# Surrogate-model predictions for materials that may not exist

[ML-r2SCAN+rVV10 with HSE06 band edges] P-3m1 TiTe2(0001) contact to Pm-3m Ca3BiN(110) (remark: this method failed a lab check): electron barrier height = 1.05 eV
[ML-r2SCAN+rVV10 with HSE06 band edges] P4_2/mnm RuO2(100) contact to F-43m VFeSb(110) (remark: this method failed a lab check): electron barrier height = 0.86 eV
[ML-r2SCAN+rVV10 with HSE06 band edges] Fm-3m CoSi2(110) contact to Pca2_1 HfO2(110), coincidence cell 2 (remark: this method failed a lab check): electron barrier height = 2.08 eV
[ML-r2SCAN+rVV10 with HSE06 band edges] Fm-3m Au(111) contact to Pnma Ca2Sn(100) (remark: this method failed a lab check): electron barrier height = 0.44 eV
[ML-r2SCAN+rVV10 with HSE06 band edges] I4/mmm Gd2BiO2(001) contact to P4/nmm SrTiN2(001) (remark: this method failed a lab check; 4f levels left out): electron barrier height = 0.05 eV
[ML-r2SCAN+rVV10 with HSE06 band edges] Fm-3m Au(100) contact to Pnnm FeSe2(101) (remark: this method failed a lab check): electron barrier height = 1.10 eV
[ML-r2SCAN+rVV10 with HSE06 band edges] P-6m2 LiPd(10-11) contact to Pm-3m KMgF3(100), coincidence cell 2 (remark: this method failed a lab check): electron barrier height = 2.77 eV
[ML-r2SCAN+rVV10 with HSE06 band edges] Pm-3m ScRh3(100) on P-3m1 Ge2Sb2Te5(0001) (remark: this method failed a lab check): electron barrier height = 0.09 eV
[ML-r2SCAN+rVV10 with HSE06 band edges] R32 Ni3S2(01-12) contact to Fddd Sc2Te3(001) (remark: this method failed a lab check): electron barrier height = 0.35 eV
[ML-r2SCAN+rVV10 with HSE06 band edges] P6_3/mmc Hf(10-10) contact to Pnma BeAl2O4(100) (remark: this method failed a lab check): electron barrier height = 3.92 eV
[ML-r2SCAN+rVV10 with HSE06 band edges] Fm-3m NiSi2(111) contact to R-3 ZnPtF6(12-32) (remark: this method failed a lab check): electron barrier height = 1.19 eV
[ML-r2SCAN+rVV10 with HSE06 band edges] Fm-3m Cu(100) contact to Cmce Ba2PdF6(100) (remark: this method failed a lab check): electron barrier height = 1.06 eV
[ML-r2SCAN+rVV10 with HSE06 band edges] Pnma Fe3C(110) contact to F-43m InAs(110) (remark: this method failed a lab check): electron barrier height = -0.45 eV
[ML-r2SCAN+rVV10 with HSE06 band edges] Fm-3m Au(100) contact to F-43m BAs(110) (remark: this method failed a lab check): electron barrier height = 1.35 eV
[ML-r2SCAN+rVV10 with HSE06 band edges] P6_3/mmc PdTe(10-10) contact to R-3m KNdTe2(10-14) (remark: this method failed a lab check; 4f levels left out): electron barrier height = 1.17 eV
[ML-r2SCAN+rVV10 with HSE06 band edges] P-3m1 SiTe2(0001) contact to Cmce BaB2Se6(001) (remark: this method failed a lab check): electron barrier height = 1.58 eV
[ML-r2SCAN+rVV10 with HSE06 band edges] P4/mmm NbRu(101) contact to Fddd Sc2S3(111) (remark: this method failed a lab check): electron barrier height = 0.19 eV
[ML-r2SCAN+rVV10 with HSE06 band edges] Fd-3m YIr2(100) on I41/a CaWO4(101), fit 3 (remark: this method failed a lab check): electron barrier height = 1.00 eV
[ML-r2SCAN+rVV10 with HSE06 band edges] Pm-3n Mo3Si(100) on I-4 ZnAl2Te4(100) (remark: this method failed a lab check): electron barrier height = 1.48 eV
[ML-r2SCAN+rVV10 with HSE06 band edges] P-3m1 Co2AlSi2(0001) contact to Fm-3m NaCl(100) (remark: this method failed a lab check): electron barrier height = 3.55 eV
[ML-r2SCAN+rVV10 with HSE06 band edges] P6_3/mmc AuSn(10-10) contact to Fm-3m MgO(100) (remark: this method failed a lab check): electron barrier height = 3.90 eV
[ML-r2SCAN+rVV10 with HSE06 band edges] Im-3m Ta(110) contact to Cmc2_1 SrBi2Ta2O9(100) (remark: this method failed a lab check): electron barrier height = 0.85 eV
[ML-r2SCAN+rVV10 with HSE06 band edges] P4/mmm FePd(100) contact to F-43m BeSe(100) (remark: this method failed a lab check): electron barrier height = 1.90 eV
[ML-r2SCAN+rVV10 with HSE06 band edges] Fm-3m TiC(100) on P-3m1 CaMg2Bi2(0001) (remark: this method failed a lab check): electron barrier height = 1.03 eV